Estimated by a model fitted to DFT

{"formula": "tetragonal GeO2", "case": "Na on Ge's site next to Zr on Ge's site", "xc": "ML-estimated HSE06", "binding energy (positive if they attract) (Na_Ge(-2) + Zr_Ge(0) → Na_Ge–Zr_Ge(-2)) [eV]": 0.29}
{"formula": "diamond (C)", "case": "complex of Sn replacing a C atom and a Na_i interstitial", "xc": "ML-estimated HSE06", "binding energy (Fermi level at the valence band's top) [eV]": 0.03}
{"formula": "zinc-blende GaAs", "case": "Lu substituting for Ga immediately neighbouring a single Zr atom replacing Ga", "xc": "estimated HSE06", "energy released by the reaction Lu_Ga(0) + Zr_Ga(+1) → Lu_Ga–Zr_Ga(+1) [eV]": 0.02}
{"formula": "4H-SiC", "sg": "P63mc", "case": "As_C-Si_C complex", "xc": "ML-predicted HSE06", "binding energy (positive if they attract) (between neutral defects) [eV]": -0.07}
{"formula": "wurtzite AlN", "case": "As_Al substitution next to hafnium on the aluminum site", "xc": "ML-HSE06", "binding energy in the neutral charge state [eV]": 1.14}
{"formula": "α-Al2O3", "case": "molybdenum replacing an aluminum atom beside substitutional gallium on the aluminum sublattice", "xc": "ML-predicted HSE06", "reaction energy gain for Ga_Al(0) + Mo_Al(+1) → Ga_Al–Mo_Al(+1) [eV]": 0}
{"formula": "alpha-Ge", "case": "Na_i defect next to the Ga_Ge substitutional defect", "xc": "ML-estimated HSE06", "binding energy with pair and constituents neutral [eV]": 1.15}
{"formula": "zinc-blende GaP", "case": "nearest-neighbor pair of interstitial F and substitutional Cd on the Ga sublattice", "xc": "surrogate HSE06", "association energy for Cd_Ga(-1) + F_i(-1) → Cd_Ga–F_i(-2) [eV]": -0.26}